Approximate values from a learned model for real and hypothetical materials (not calculations).

We ran ML-r2SCAN with HSE06 band edges on H_{i} in GaAs in F-43m (at the allowed chemical potentials that minimize its formation energy) (remark: further charges may be stable) and found that its formation energy with Fermi level in mid gap is 2.2 eV.

We ran ML-r2SCAN with HSE06 band edges on V_{Cu} in CuIrTi2Ge2 in I-42d (at the allowed chemical potentials that minimize its formation energy) (remark: further charges may be stable) and found that its formation energy with Fermi level in mid gap is 0.8 eV.

We ran ML-r2SCAN with HSE06 band edges on Li on Zn's site in BaZnF4 in Cmc21 (in the growth that favours it most) (remark: further charges may be stable) and found that its formation energy with Fermi level in mid gap is -1.4 eV.

We ran ML-r2SCAN with HSE06 band edges on a terbium-for-copper substitution in monoclinic Al2Cu2SeS3 in C2 (under the most favorable growth conditions for the defect) (remark: further charges may be stable) and found that its formation energy with Fermi level in mid gap is 3.3 eV.